Estimates, from a fitted model

ML-estimated band gap [eV]:
Na0.99Cs0.01OsO3 = 0.04
La3AgGeSe7 = 1.98
Gd4Ti(SO)4 (C2/m) = 1.05
Ag0.04Cu1.89Zn0.98Si1.03Se4 = 2.25
K2SnF6 = 7.39
YbH3CSO7 = 4.13
Ca2MgIrO6 = 0.98
monoclinic Rb3Ta2AsSe11 (Cc) = 1.52
Ag3Nd3P4S16 = 2.68
NdSmTe3 = 0.78
NiGa2Se4 = 1.17
ZrNa2EuS4 = 2.02
Li3Eu3Mn2P3S16 = 1.98
InCd4As3.68Br2.32 = 1.53
K4(HoSe5)3 = 1.77
NaInSe1.72S0.28 = 2.55